Estimates, from a fitted model

compound | ML-estimated Debye temperature Θ_D [kelvins]
RbZn₇Sb₂As₃ | 200
Sc₀.₄₇₃Ce₀.₄₇₃Ca₃.₉₃₄W₈ | 250
Ce₃Sn₆.₉₅Ni₁.₆₉Si₀.₀₅ | 230
Rb₂Mo₉Se₁₁ | 190
Tl₂Cu₂GeSe₄ | 180
YV6Ge6 | 520
Y₃Sb₃Rh₂ | 270
Rh₀.₉Cr₀.₁B₂ (space group Pmmn, #59) | 620